Machine-learning estimates for materials that may not exist.

* monoclinic Bi8Mn4O21 (C2): ML-r2SCAN meta-GGA electron band mass 3.6 mₑ
* Si1−xSnx (x = 0.03125)/Si1−xGex (x = 0.5625) heterojunction, pseudomorphic on Si0.6875Ge0.3125(001): ML-HSE06+SOC (remark: this method failed a lab check) conduction band offset Ec(Si0.4375Ge0.5625) − Ec(Si0.96875Sn0.03125) 0.33 eV